Machine-learning estimates, not calculations

With ML-estimated r2SCAN+rVV10, we obtain for C2/c MgGeO3(110) on Fm-3m NaI(100) an interface separation energy of 0.4 J/m^2.
Calculations on Fd-3m LaRu2(111) on Fm-3m Mg2Sn(111) with ML-estimated r2SCAN+rVV10 (remark: this method failed a lab check: work of separation) yield an interface separation energy of 2.1 J/m^2.
Calculations on a film of Tm(10-10) on KErS2(0001) with ML-estimated r2SCAN+rVV10 (remark: this method failed a lab check: work of separation) yield an interface separation energy of 0.8 J/m^2.
Calculations on a film of B(01-12) on HoN(100) with ML-estimated r2SCAN+rVV10 yield an interface separation energy of 3.4 J/m^2.
Calculations on a film of PtCoO2(01-12) on NbAs(101) with ML-estimated r2SCAN+rVV10 yield an interface separation energy of 2.7 J/m^2.
With ML-estimated r2SCAN+rVV10, we obtain for W(110) on V-ended SrVO3(001) (cubic perovskite structure) (remark: this method has passed no lab check, and failed one on pairs that react) a work of interfacial separation per unit area of 3.1 J/m^2.
With ML-estimated r2SCAN+rVV10, we obtain for Re(0001) in contact with NiSi2(111) (remark: this method has passed no lab check, and failed one on pairs that react) a work of interfacial separation per unit area of 4 J/m^2.
Calculations on Pm-3m ThTe(111) on P212121 ZnO2H2(010) with ML-estimated r2SCAN+rVV10 (remark: this method failed a lab check: work of separation) yield an interface separation energy of 2.2 J/m^2.
Calculations on Al(001) in contact with Nb2C(01−12) with ML-estimated r2SCAN+rVV10 (remark: this method has passed no lab check, and failed one on pairs that react) yield a work of interfacial separation per unit area of 3.1 J/m^2.
Calculations on Pm-3m HfIr3(111) on P-3m1 Ba5Nb4O15(0001) with ML-estimated r2SCAN+rVV10 (remark: this method failed a lab check: work of separation) yield an interface separation energy of 1.4 J/m^2.
Calculations on a film of LiPd(10-10) on SnO2(100) with ML-estimated r2SCAN+rVV10 (remark: this method failed a lab check: work of separation) yield an interface separation energy of 1.8 J/m^2.
Calculations on a film of Pd7Se2(001) on Nb(110) with ML-estimated r2SCAN+rVV10 yield an interface separation energy of 4 J/m^2.
Calculations on a film of CoGa3(111) on WSi2(101) with ML-estimated r2SCAN+rVV10 yield an interface separation energy of 2.6 J/m^2.
With ML-estimated r2SCAN+rVV10, we obtain for a film of ZrTe(10-10) on SrAgP(10-10) (remark: this method failed a lab check: work of separation) an interface separation energy of 0.6 J/m^2.
With ML-estimated r2SCAN+rVV10, we obtain for a film of TiN(100) on LaSn3(110) an interface separation energy of 1 J/m^2.
Calculations on P-3m1 Ag2F(10-10) on P63/mmc Co(0001) with ML-estimated r2SCAN+rVV10 yield an interface separation energy of 1.9 J/m^2.